These calculated values have been blurred a little, so none is exact

Calculations on Be on Ga's site next to Ga on As's site in zinc-blende GaAs (F-43m) with approximate HSE06 yield a (-2/-1) thermodynamic transition level above the valence band edge of 0.89 eV.
With approximate HSE06, we obtain for Mg on Zr's site next to Nb on Zr's site in monoclinic ZrO2 (P21/c) (remark: the host may rearrange around Mg_Zr–Nb_Zr(+2); the host may rearrange around Mg_Zr–Nb_Zr(+1)) a (+1/+2) thermodynamic transition level above the valence band edge of 0.48 eV.
Calculations on an oxygen divacancy in θ-Al2O3 (No. 12) with approximate HSE06 (remark: v_O–v_O(+4) has rearranged away from the named sites; v_O–v_O(+4) may not be converged) yield a (+2/+4) thermodynamic transition level above the valence band edge of 3.14 eV.
Calculations on C on the N site paired with Cd on the Ga site in GaN with approximate HSE06 yield a (-1/+2) thermodynamic transition level above the valence band edge of 0.89 eV.